| Compound | Space group | Case | Functional | Remark | Result |
|---|---|---|---|---|---|
| Au₂(SeO₃)₂(SeO₄) | Cmc2₁ | point defect F_{O} | an ML model of the study of a defect (r2SCAN+rVV10, against HSE06's band edges) | further charges may be stable | energy of formation of the defect with the Fermi energy at the gap centre, in the growth limit that favours it 0.2 eV |
| Ag₃Ge₅P₆ | I-43m | point defect Feᵢ | an ML model of the study of a defect (r2SCAN, against HSE06's band edges) | further charges may be stable | energy of formation of the defect with the Fermi energy at the gap centre, in the growth limit that favours it 2.6 eV |
| KTlBeCl4 | P21/m | S on Cl's site, in the growth that favours it most | ML-r2SCAN+rVV10 with HSE06 band edges | further charges may be stable | defect formation energy E^f for a mid-gap Fermi level 0.6 eV |
| Li₄UO₅ | I4/m | point defect Nb_{U}, at the chemical potential limit most favorable to the defect | ML-r2SCAN with HSE06 band edges | further charges may be stable | defect formation energy E^f for a mid-gap Fermi level 1.3 eV |
| ErAgP2Se6 | P-31c | interstitial P, in the growth that favours it most | ML-r2SCAN+rVV10 with HSE06 band edges | further charges may be stable | defect formation energy E^f for a mid-gap Fermi level 1.9 eV |
| SrTaF7 | P21/m | Er on Sr's site, in the growth that favours it most | ML-r2SCAN with HSE06 band edges | further charges may be stable | defect formation energy E^f for a mid-gap Fermi level -1.4 eV |
| bismuth indate (BiInO₃) | R3m | point defect Va_{O}, at the chemical potential limit most favorable to the defect | ML-r2SCAN+rVV10 with HSE06 band edges | further charges may be stable | defect formation energy E^f for a mid-gap Fermi level 1.1 eV |
| calcium oxalate (CaC₂O₄) | C2/m | point defect C_{O}, at the chemical potential limit most favorable to the defect | ML-r2SCAN with HSE06 band edges | further charges may be stable | defect formation energy E^f for a mid-gap Fermi level 4.4 eV |